Approximate values from a learned model for possibly hypothetical materials:

ML-r²SCAN+rVV10 gives a Sb(0001) [R-3m]/Pb2O3(10-2) [P21/c] stack (remark: this method failed a lab check) a work of separation of 0.67 J m-2. ML-r2SCAN predicts that ZrNi3 on top of diamond(110) has an interfacial energy of 3.81 J m-2. ML-r²SCAN+U gives MgZn2SiSn2N6 (space group P212121) a formation energy of -0.56 eV/atom. ML-r²SCAN+rVV10 predicts that the CoTe homobilayer (remark: this method failed a lab check) has a work of separation of 0.368 J m-2. ML-r2SCAN predicts that Ga2S3 (space group C2/c) (at T = 300 K) has an isotopically pure κ_ph of 5.6 W m⁻¹ K⁻¹. ML-r2SCAN gives AlSr3Zn (space group Pm-3m) a B_0 of 24.2 GPa. ML-r2SCAN predicts that CrRh3Pb4F20 (001) (space group P21) has a γ_surf of 0.35 J m-2. ML-r²SCAN on a learned potential's paths predicts that P migration by the vacancy mechanism in Y7WP8 (space group Fm-3m) (path: the easiest) has a migration energy of 2.54 eV. ML-r2SCAN predicts that the (010) surface of CaB2TeO6 (space group Cc) has a γ_surf of 0.67 J m-2. ML-r2SCAN gives NbPt2 on top of Ge(100) an interfacial energy of 0.75 J m-2. ML-r2SCAN gives SrBeCr4CuPt2S11 (space group P1) a hole effective mass of 3.20 mₑ. ML-r2SCAN predicts that K6Li3Zn2B8F37 (space group Pnnm) has an estimated energy gap of 7.30 eV. ML-r²SCAN with HSE06 band edges predicts that interstitial F (F_i) in Y2(CN2)3 (space group R-3c) (growth conditions most conducive to defect formation) (remark: further charges may be stable) has an E_form (E_F at midgap) of 1.55 eV. ML-r²SCAN0 gives Na2BeF4 (space group Pnma) an estimated energy gap of 7.71 eV. ML-r2SCAN predicts that CaGeS2 (space group Pmn21) has an ε_inf of 9.7. ML-r²SCAN+rVV10 with HSE06 band edges predicts that La4Ti3O12(10-14) [R-3] on top of SiO2(10-10) [P3221] has a ΔE_v (La4Ti3O12 relative to SiO2) of 1.42 eV.